Approximate values: calculated results with some random noise added.

Note on the complex formed by S incorporated on the O sublattice and In incorporated on the Hf sublattice in monoclinic HfO2 (remark: a level of In_Hf–S_O may be missing): metastable transition level ε(+/0) measured down from the CBM with approximate DFT-HSE06 is about 3.29 eV.
Within approximate DFT-r2SCAN, the E(Ga site, bulk GaN) − E(main interface site) for the Mg-on-Al or Mg-on-Ga substitutional defect at the interface of AlN on (0001) GaN (2.85 x 10^14 cm^-2) comes to about 0.13 eV.
We report the approximate r2SCAN with HSE06 band edges Schottky barrier Φp for Zr3Cu4Si2 in contact with β-Ga2O3(100) (remark: this method failed its lab check) as about 3.87 eV.
Question: For the complex formed by Ta incorporated on the Sn sublattice and Al incorporated on the Sn sublattice in cassiterite (O2Sn), what is the pair binding energy (isolated defects minus complex) for p-type limit, EF = Ev in approximate DFT-HSE06? Answer: -0.4 eV.
What does approximate DFT-r2SCAN give for the ΔE_seg (deepest site) of Ta with H in solid solution (500 K)? 0.30 eV.
Approximate DFT-HSE06 predicts the metastable transition level ε(4+/3+) measured from the VBM for the complex formed by Ta incorporated on the Hf sublattice and N incorporated on the O sublattice in monoclinic HfO2 (No. 14) to be 0.47 eV.
Modelling the complex formed by Si incorporated on the Ga sublattice and O incorporated on the N sublattice in wurtzite GaN (No. 186) with approximate DFT-r2SCAN, one finds that the E_rel (lowest found at r = 4.54 Å, q = +2, zero at the nearest pair) is about -0.46 eV.
